Estimates, from a fitted model

compound | ML-estimated energy gap [electron volts]
Na2CdSiSe4: 2.72
Al2Ag2Bi2Br8O3: 2.58
diholmium triselenide (Ho2Se3): 2.01
AgInSiS4: 2.89
Y3.75Sm0.25GeTe4: 0.44
Mn3Tl2Cd3Te11: 0.62
Fe2GeSe5: 0.63
Ca3P0.1As1.9O8: 5.40
HoTe0.096Se1.824: 1.09
I-42d CdSiP1.84N0.16: 2.12
Pb0.9Cs0.1Se: 0.42
Hg3PS4Cl: 2.64
Rb5Hf2FeCl15: 2.97
Cu2SnGeS4 (#121): 1.71
germanium diphosphide (GeP2): 1.47
Sr0.6Cu2.4B2O6: 2.42
SrMg2As2: 1.69
GdScSnSe5: 0.71
Ba10Si16(B2O17)3: 7.08
Cd0.91Hg0.09Se: 1.37
Mn2V0.9Al0.1HO5: 2.21
KCeCdSe3: 2.28
Pnma Eu0.97Sr0.03ErCuS3: 1.91
Ga3Bi5Br12: 1.86
Rb2Sn2Be3S8: 2.95
CsPbI1.96Br1.04: 2.00
I0.9Cl0.1 (#64): 1.29
BAs0.5P0.5: 1.96
MnBiP3Pb4O14: 2.92
KInS3: 2.45
K3Eu3Si3B4S18: 2.01
Mg5In2Se8: 2.68